formula, symmetry, case, theory, remark, result
bilayer SrTeSe3, -, -, ML-r²SCAN+rVV10, this method failed a lab check, energy per unit area required to separate the layers 0.327 J m-2
V in Pd at 850 K, -, -, ML-r2SCAN meta-GGA, -, Gibbs energy of GB segregation -0.07 eV
ZrSiS/1L-MoSSe (S side down) junction, -, -, ML-r²SCAN+rVV10, -, work per unit area to rigidly separate the interface 0.31 J m-2
cubic TiBHIr2, Fm-3m, -, ML-r2SCAN meta-GGA, -, room-temperature resistivity 27.4 μΩ-cm
orthorhombic In2Ta2O5, Amm2, -, ML-r2SCAN meta-GGA, -, bulk modulus B0 85 GPa
amorphous Ti0.9Y0.1 alloy, -, -, ML-r2SCAN meta-GGA, a learned potential made the glass, energy of formation from the elements 0.16 eV atom⁻¹
Al0.75Ga0.25N/In0.25Al0.75N on AlN(0001), -, -, ML-HSE06 + SOC, this method failed a lab check, conduction band lineup (second layer measured from the first layer) -1.03 eV
tetragonal Fe6CoPd2W2, P-4, -, ML-r2SCAN meta-GGA, -, plasma frequency ωp 3.24 eV
TcBr3Cl, Cc, (010) surface, ML-r²SCAN+rVV10, -, surface energy σ 0.20 J m-2
"I41md NbP(001) on P63/mmc MoSe2(0001), fit 2", -, -, ML-r²SCAN+rVV10, this method failed a lab check, work per unit area to separate the interface into two free surfaces 1.73 J m-2
tetragonal barium copper sulfide fluoride, P4/nmm, Cr-on-Cu substitution, ML-r²SCAN with HSE06 band edges, further charges may be stable, trap level Et − Ev (0/+) 1.11 eV
hexagonal Mg5NiSb3(0001) slab, P6_3/mcm, -, ML-GGA-PBEsol, -, surface energy σ 0.52 J m-2
OsAsS, Pbca, "neutral As vacancy, As-rich", ML-r²SCAN+rVV10, -, formation energy 4.30 eV
orthorhombic Pb4GeSe5(100) slab, Pnma, -, ML-r²SCAN+rVV10, -, ionization energy 4.65 eV
rhombohedral Ta3V2CoGe9Rh12, R3m, -, ML-r2SCAN meta-GGA, -, formation energy per atom -0.51 eV atom⁻¹
tetragonal ZrCo7(113) slab, P4/mmm, -, ML-r2SCAN meta-GGA, -, surface energy σ 2.28 J m-2